film of LaCd(100) on K$_3$P(10$\bar{1}$0) by ML-r2SCAN+rVV10 with HSE06 band edges (remark: this method failed a lab check) -> hole barrier 1.03 eV